Neural-network predictions:

Q: What does ML-r2SCAN, quasi-harmonic to first order give for Hf$_{2}$MoPd (#225)?
A: The direction-averaged linear expansion coefficient α$_{L}$(300 K) computed with the r2SCAN functional is 7 ppm/K.

Task: estimate the ML-r2SCAN meta-GGA result for Ta3Ti on amorphous SiO2 (remark: a learned potential made the glass).
Answer: unrelaxed interfacial separation energy per unit area 2.9 J m-2

Task: estimate the ML-r2SCAN+rVV10 result for YZn(110) deposited on Te(10$\bar{1}$0) (remark: this method failed a lab check).
Answer: ideal work of separation 2.3 J m-2

Q: What does ML-r2SCAN meta-GGA give for K$_{2}$S$_{3}$(111) (#36)?
A: The surface formation energy is 0.2 J m-2.

Task: estimate the ML model of a dielectric-dependent hybrid + SOC result for the β-Ga$_{0.75}$Al$_{1.25}$O$_{3}$/β-Al$_{0.25}$In$_{0.25}$Ga$_{1.5}$O$_{3}$ heterojunction, pseudomorphic on β-Al$_{0.25}$Ga$_{1.75}$O$_{3}$(001) (remark: this method failed a lab check).
Answer: valence band offset ΔE$_{v}$ (positive if lower in β-Al$_{0.25}$In$_{0.25}$Ga$_{1.5}$O$_{3}$) -0.2 eV

Task: estimate the ML-r2SCAN meta-GGA result for Be$_{2}$Ge$_{2}$AsP$_{3}$ (#5).
Answer: clamped-ion permittivity ε$_{∞}$ computed with the r2SCAN functional 10

Task: estimate the ML-r2SCAN+rVV10 result for Nb$_{4}$Li$_{3}$Rb$_{6}$KTe$_{14}$ (Cmm2).
Answer: isotope-pure κ$_{ph}$ at room temperature, averaged over directions (BTE, r2SCAN) 0.29 W m⁻¹ K⁻¹

Task: estimate the ML-r2SCAN meta-GGA result for the (0001) surface of HgZnTi2O6 (R3).
Answer: E$_{vac}$ − E$_{VBM}$ 6.4 eV

Task: estimate the ML-r2SCAN meta-GGA result for Au in Cu at 500 K.
Answer: grain boundary segregation free energy -0.3 eV

Task: estimate the ML-r2SCAN+rVV10 result for Rb$_{2}$LaSb$_{4}$O$_{12}$F (#12).
Answer: hole eff. mass 6 m_e

Task: estimate the ML-r2SCAN+rVV10 result for Sc$_{3}$SnO(010) (#8).
Answer: surface formation energy 1.4 J m-2

Task: estimate the ML-r2SCAN meta-GGA result for V$_{3}$Mo$_{3}$Fe(001) (#11).
Answer: OOH adsorption energy (r2SCAN) 1.9 eV

Q: What does ML-r2SCAN with HSE06 band edges give for Er3Si5 on AlN(10-10) (remark: this method failed a lab check; 4f levels left out)?
A: The n-type barrier height is 2.3 eV.

Q: What does ML-r2SCAN+rVV10 give for Tl$_{2}$CdSiSb$_{2}$Se$_{7}$ (#15)?
A: The conduction-band effective mass is 0.5 m_e.

Task: estimate the ML-DD-r2SCANH with spin-orbit coupling result for Ac$_{7}$PrNbAs$_{7}$S$_{4}$O$_{28}$ (#15) (remark: 4f levels left out).
Answer: predicted band gap E$_{g}$ 4.8 eV

Q: What does ML-r2SCAN on a learned potential's paths give for vacancy-mediated C self-diffusion in TiC (#62) (path: the easiest)?
A: The migration barrier is 3.1 eV.

Q: What does ML-r2SCAN+rVV10 give for Ga(010) on VSi-ended V3Si(001) (A15 structure) (remark: this method failed a lab check)?
A: The ideal work of separation is 3.0 J m-2.

Task: estimate the ML-DFT-LDA result for CaGe (Pnma).
Answer: predicted band gap E$_{g}$ 0.0 eV

Q: What does ML-r2SCAN+rVV10 with HSE06 band edges give for 1L-BiOCl/Mo(110) (remark: this method failed a lab check)?
A: The n-type barrier height is -0.4 eV.

Q: What does ML-r2SCAN meta-GGA give for MoBaCo glass (atomic ratio Mo:Ba:Co = 56:27:17) (remark: a learned potential made the glass; the modulus is about 15% above a fully relaxed glass's)?
A: The Young's modulus is 40 GPa.

Task: estimate the ML-r2SCAN meta-GGA result for the (321) surface of V6CoGa (Pm-3).
Answer: surface formation energy 2.8 J m-2

Task: estimate the ML-r2SCAN+rVV10 result for CuPd(110) on BeAl2O4(100) (olivine structure) (remark: this method failed a lab check).
Answer: ideal work of separation 1.7 J m-2

Q: What does ML-r2SCAN meta-GGA give for HfGa$_{2}$(21$\bar{3}$0) (#194)?
A: The surface formation energy is 1.4 J m-2.

Task: estimate the ML-r2SCAN meta-GGA result for the Ag(Sb) alloy at 650 K.
Answer: grain boundary segregation free energy -0.2 eV

Q: What does ML-r2SCAN meta-GGA give for Gd$_{2}$TiO$_{4}$(CO$_{3}$) (#2) (remark: without LO-TO splitting)?
A: The highest phonon wavenumber at q = 0 (without LO–TO splitting) is 1492 cm-1.

Task: estimate the ML-r2SCAN meta-GGA result for Ge$_{2}$TeO(100) (#11).
Answer: E$_{vac}$ − E$_{VBM}$ 4.6 eV

Q: What does ML-HSE06 + SOC give for the Ga$_{0.1875}$Al$_{0.8125}$P/Al$_{0.5}$Ga$_{0.5}$As$_{0.9375}$P$_{0.0625}$ heterojunction, pseudomorphic on AlP$_{0.6875}$Sb$_{0.3125}$(001) (remark: this method failed a lab check)?
A: The conduction band offset ΔE$_{c}$ (positive if lower in Al$_{0.8125}$Ga$_{0.1875}$P) is 0.6 eV.

Task: estimate the ML model of the study of a defect (r2SCAN+rVV10, against HSE06's band edges) result for a Te vacancy (V$_\text{Te}$) in LaNaTe$_{2}$ (#113) (remark: further charges may be stable).
Answer: defect formation energy at mid-gap under the most favorable growth conditions 0.8 eV

Task: estimate the ML-r2SCAN+rVV10 result for SrCaMnS$_{3}$ (#63).
Answer: hole eff. mass 5 m_e

Task: estimate the ML-r2SCAN meta-GGA result for RhMg3Pt2 (C2/m).
Answer: Drude plasma frequency 5.0 eV

Task: estimate the ML-DD-RSH-CAM result for substitutional Ge on the B site (Ge$_\text{B}$) in takedaite (Ca$_{3}$(BO$_{3}$)$_{2}$) (remark: further charges may be stable).
Answer: (+/0) thermodynamic transition level above the valence band edge 4.3 eV

Q: What does ML-r2SCAN+rVV10 with HSE06 band edges give for Mo(110) on Ti-ended PbTiO3(100) (tetragonal perovskite structure)?
A: The n-type barrier height is 0.4 eV.